Task: estimate the ML-r²SCAN result for ZnLa2Se4(110) [No. 82].
Answer: ionization potential 5.58 eV

Task: estimate the ML-r2SCAN on a learned potential's paths result for interstitial Ni (Ni_i) diffusion in Ni3P2 [No. 139] (path: the easiest).
Answer: migration barrier 0.59 eV